# Surrogate-model predictions (not first-principles results)

Compound, Space group, Functional, Electronic dielectric permittivity εel (r2SCAN meta-GGA)
cubic Ac2O7Sn2, #227, ML-r2SCAN, 4.2